According to ML-HSE06, BaCrRuBi2 in I-4m2 has an estimated band-gap energy of 0.00 eV.